According to ML-r2SCAN shifted to the HSE06 gap, RbAl4PbNO7 (space group P2_1) has an optical anisotropy Δn in the long-wavelength limit of 0.033. According to ML-r2SCAN+rVV10 shifted to the HSE06 gap, Bi2P2S6 (space group Pc) has an optical anisotropy Δn in the long-wavelength limit of 0.156. According to ML-r2SCAN+U shifted to the HSE06 gap, Pr2Ni3Sb3Br2O12 (space group I2_12_12_1) has an absorption threshold for vertical transitions at α = 1 μm⁻¹ of 2.29 eV. At the ML-r2SCAN with HSE06 band edges level, a F dopant on a S site (FS) in SbGaIr2S6 (space group P2_1/m) (in the growth that favours it most) (remark: further charges may be stable) shows a defect formation energy ΔHD,q (q = +1, EF = EV) of 0.62 eV.